Machine-learning estimates, not calculations

When tetragonal CoPt (100) on top of orthorhombic antiperovskite Ba₃GeO (010) is calculated with ML-predicted r²SCAN+rVV10 (remark: this method failed a lab check: work of separation), the work of separation is 1.5 J/m².
We ran ML-predicted r²SCAN+rVV10 on cubic YMg (100) on top of tetragonal Zr₃Ge (100) and found that its work of separation is 2.71 J/m².